Estimates, from a fitted model

For each compound: ML-estimated electron work function [eV]; ML-estimated compression modulus [GPa]; ML-estimated melting temperature T_m [kelvin]
Rb$_{2}$NaWF$_{6}$, 3.6 46 1045
CH6NSiBr3, 4.8 10 402
Zr0.6885Hf0.1215O2, 5.3 190 2244
La$_{0.4}$Ba$_{0.6}$MnO$_{3}$, 4.6 150 1875
Pm$\bar{3}$m Ba$_{0.2}$Sr$_{0.8}$GeO$_{3}$, 4.6 190 1743
Y$_{2}$Ti$_{3}$Cd$_{2}$, 3.7 72 1334
ReSbCl, 4.7 80 1304
BiPTeO$_{2}$, 4.7 47 890
Ga$_{4}$Lu$_{5}$, 3.5 76 1501
P$\bar{1}$ Si$_{4}$Os, 5.0 180 1645
In$_{11}$H$_{21}$, 4.1 16 366
CH$_{6}$NIrCl$_{3}$, 5.2 16 482
BaNi, 2.3 29 1007
NiPtO$_{2}$, 5.3 220 1779
Ag$_{3}$Bi$_{2}$As$_{3}$Se$_{9}$, 5.4 45 814
KCl$_{2}$Se$_{2}$, 5.0 13 582
P6$_{3}$/mmc Re$_{0.92}$Rh$_{0.08}$, 5.1 360 3125
SiB11H15C4I6, 4.7 14 570
BaIn$_{2}$Co, 3.1 41 1045
NaCoAs, 2.1 47 1120
SiB, 4.8 150 1546
La$_{0.3}$Ca$_{0.7}$B$_{6}$, 2.6 170 2670
SbCuSe$_{6}$P$_{2}$, 5.2 30 738
SnPbSe2, 4.6 48 1174
Pr$_{0.62}$Mg$_{0.38}$B$_{6}$, 3.2 170 2589
P6$_{3}$/mmc K$_{2.88}$Rb$_{0.12}$Sb, 2.4 13 1029
Cs3Eu2I9, 4.4 11 816
Zn$_{2}$O, 4.6 79 1158
P6$_{3}$/mmc Os$_{0.92}$Fe$_{0.08}$, 5.1 390 2956
La$_{0.51}$Ca$_{0.49}$Al$_{6}$, 3.8 73 1189
PbBi$_{0.53}$Sb$_{1.47}$Te$_{4}$, 5.1 40 846
KO$_{4}$, 4.7 16 499